Estimates, from a fitted model

# ML-estimated elastic stiffness constant C11 [GPa]; ML-estimated Debye temperature [K]
Pr4Sn4Se3O20 | 140 350
Ba3Br3CoF6 | 73 220
Cr2Ge6HoMn4 | 260 470
Ge3W5 | 410 370
Lu2Al17 | 140 420
Rh0.79Ru0.21 | 440 480
Au2In | 130 160
Rh0.9Ir0.1SeF | 140 240
BrLiO3 | 67 320
Ag0.86Au0.14 | 140 220
PRh2Se3 | 210 320
S4VY | 100 290
Mg0.5Cd0.5S | 80 270
Si0.2Pb0.8 | 56 110
GdMg4 | 65 280
EuClF | 100 260